Surrogate-model predictions

I4_1/amd HfSiO4(100) with a F-43m BeS(111)B overlayer / ML-estimated r²SCAN+rVV10 / work of separation: 1.19 J/m²
P4_2/mnm IrO2(110) with a Fm-3m Ac(100) overlayer / ML-estimated r²SCAN+rVV10 / work of separation: 4.42 J/m²
P4/nmm PaAs2(001) with a P6/mmm MgB2(0001) overlayer / ML-estimated r²SCAN+rVV10 / work of separation: 2.47 J/m²
Pnma ZrGe(010) with a R3m NiS(11-20) overlayer / ML-estimated r²SCAN+rVV10 / work of separation: 2.14 J/m²
Pnma IrSi(010) with an Imm2 Cu2GeTe3(101) overlayer / ML-estimated r²SCAN+rVV10 / work of separation: 1.82 J/m²
Pm-3n W(111) on Fm-3m Ni(100) / ML-estimated r²SCAN+rVV10 / work of separation: 5 J/m²
Pbam Y4C5(100) with a Fm-3m Pt(111) overlayer / ML-estimated r²SCAN+rVV10 / work of separation: 2.95 J/m²
Fd-3m LaRu2(110) on I4/mmm Rb2CaH4(001) / ML-estimated r²SCAN+rVV10 (remark: this method failed a lab check: work of separation) / work of separation: 1.14 J/m²
C2/m BaBiO3(111) with a Fm-3m Mg2Si(110) overlayer / ML-estimated r²SCAN+rVV10 / work of separation: 3.09 J/m²
I-42m Cu2ZnGeS4(110) with an Ama2 Sr2GeSe4(010) overlayer / ML-estimated r²SCAN+rVV10 / work of separation: 0.96 J/m²
P6_3/mmc K3Bi(0001) with a Fm-3m CeO2(111) overlayer / ML-estimated r²SCAN+rVV10 / work of separation: 0.66 J/m²
Si3N4(0001) (β-silicon nitride structure)/Au(001) interface / ML-estimated r²SCAN+rVV10 (remark: this method failed its lab check) / work of separation: 1.08 J/m²
P6_3/mmc Ti(10-10) with an I4/mcm Nb5Ge3(110) overlayer / ML-estimated r²SCAN+rVV10 / work of separation: 4.26 J/m²
Pm-3m YbIn(111) on P63/mmc Re(10-11) / ML-estimated r²SCAN+rVV10 / work of separation: 3.02 J/m²
LiCl(110) (rock salt structure)/Pt3Sn(111) interface / ML-estimated r²SCAN+rVV10 (remark: this method failed a lab check: a work of adhesion's change between two substrates) / work of separation: 0.47 J/m²
Ta-terminated TaN(10−11) (tungsten carbide structure)/RuAl(110) interface / ML-estimated r²SCAN+rVV10 (remark: this method has passed no lab check, and failed one on pairs that react) / work of separation: 4.5 J/m²
Fm-3m CaO(100) with a Fm-3m KCl(100) overlayer / ML-estimated r²SCAN+rVV10 / work of separation: 0.31 J/m²
P63mc GaN(0001)A on Pbam Ca2SnO4(010) / ML-estimated r²SCAN+rVV10 / work of separation: 2.49 J/m²
Fddd RuAl2(001) with an I4/mmm VNi3(001) overlayer / ML-estimated r²SCAN+rVV10 (remark: this method failed a lab check: work of separation) / work of separation: 4.5 J/m²
Pt3Sn(111) on ZrO2(001) (baddeleyite structure) / ML-estimated r²SCAN+rVV10 (remark: this method failed a lab check: a work of adhesion's change between two substrates) / work of separation: 1.16 J/m²
P42/mnm NiF2(110) on F-43m GaN(100) / ML-estimated r²SCAN+rVV10 / work of separation: 2.49 J/m²
Pm-3n V3Sb(110) with a P6_3/mmc Pt2B(0001) overlayer / ML-estimated r²SCAN+rVV10 / work of separation: 5.11 J/m²
R-3c PrAlO3(0001) with a Pm-3m TmTl(111) overlayer / ML-estimated r²SCAN+rVV10 (remark: this method failed a lab check: work of separation) / work of separation: 1.78 J/m²
C2/m Pt3Si(10-1) on Fd-3m ZrMo2(110) / ML-estimated r²SCAN+rVV10 / work of separation: 5.61 J/m²
Im-3m Ra(110) with a P6_3/mmc Ti3AlC2(0001) overlayer / ML-estimated r²SCAN+rVV10 / work of separation: 1.39 J/m²
P-3m1 MgAl2C2(0001) with a Fm-3m Co2MnGa(100) overlayer / ML-estimated r²SCAN+rVV10 (remark: this method failed a lab check: work of separation) / work of separation: 3.1 J/m²
I-42d MgGeP2(101) with a Pmmn Cu3Al(100) overlayer / ML-estimated r²SCAN+rVV10 (remark: this method failed a lab check: work of separation) / work of separation: 1.5 J/m²
R-3m NaHF2(11-20) with a Pm-3m RuAl(110) overlayer / ML-estimated r²SCAN+rVV10 (remark: this method failed a lab check: work of separation) / work of separation: 0.49 J/m²
P-6m2 NbN(10-10) with a Fm-3m Co2MnGe(100) overlayer / ML-estimated r²SCAN+rVV10 / work of separation: 3.66 J/m²
Pm-3m SrHg(111) with a P-3m1 SiTe2(0001) overlayer / ML-estimated r²SCAN+rVV10 / work of separation: 1.25 J/m²
Fd-3m NdMg2(111) with a R-3m Pt3Te4(0001) overlayer / ML-estimated r²SCAN+rVV10 / work of separation: 1.92 J/m²
Imm2 Cu2SnTe3(101) with a Cmcm HfGe2(010) overlayer / ML-estimated r²SCAN+rVV10 / work of separation: 1.4 J/m²